Surrogate-model predictions

{"compound": "zinc-blende AlAs", "space_group": "F-43m", "system": "substitutional O on the As site directly beside one F atom in place of a host As atom", "method": "ML-HSE06", "remark": "shallow levels aren't counted", "thermodynamic charge transition level (+1/0) from the valence band [eV]": 1.42}